# Surrogate-model predictions for known or invented materials (not simulated directly)

Compound, Functional, Unrelaxed work of separation [J/m²]
Al(110)/1L α-In2Se3 (tetrahedral In down) junction, ML-r2SCAN+rVV10, 0.71
VSe2/1L PtSe2 junction, ML-r2SCAN+rVV10, 0.30
monolayer WSe2 on MoSi2(110), ML-r2SCAN+rVV10, 0.63
Pd(110)/1L BiOCl junction, ML-r2SCAN+rVV10, 0.83
Rh(100)/1L BiOCl junction, ML-r2SCAN+rVV10, 0.77
Sb(0001)/1L α-In2Se3 (octahedral In down) junction, ML-r2SCAN+rVV10, 0.29
In(101)/1L BiOCl junction, ML-r2SCAN+rVV10, 0.29
TiS2/1L SnSe2 junction, ML-r2SCAN+rVV10, 0.24
Au(100)/1L PbI2 junction, ML-r2SCAN+rVV10, 0.44
Ta(110)/1L GaTe junction, ML-r2SCAN+rVV10, 1.58
Cu(100)/1L ZrS2 junction, ML-r2SCAN+rVV10, 1.27
Cd(10-10)/1L MoSi2N4 junction, ML-r2SCAN+rVV10, 0.32